Estimates, from a fitted model

Under ambient conditions, Ta2Te3O8 (C2/c) has an ML-estimated band gap E_g of 2.7 eV.
In InTe3, ML-estimated band-gap energy is 0.94 eV.
P4/nmm Ir7OsO24: ML-estimated lattice constant a = 5.728 Å
The room-temperature ML-estimated band gap energy for Sb0.03B5.97H4Se4 is approximately 2.1 electronvolts.
CaAl2P2H8O13 sample notes — ML-estimated energy gap should be 7.50 electron volts.
Table 1. Selected properties of Ti6AlRe4Si. ML-estimated Poisson ratio: 0.28
Meanwhile, the ML-estimated band gap energy of Ba2Bi2Se5 is 1.01 eV.
A: LiBrO3 has an ML-estimated enthalpy of formation ΔH_f of -0.77 eV per atom.
ML-estimated atomic volume of GaFeRh2 at 300 K: 13.95 Å³/atom
The reference value for the ML-estimated elastic stiffness constant C44 of DyGa8Sb6As3 is 25.9 GPa.
Parameter used for KBiTe2O6 — ML-estimated band gap E_g: 3.4 electronvolts
The ML-estimated band-gap energy of BaLi2PtS4 is on the order of 1.65 electron volts.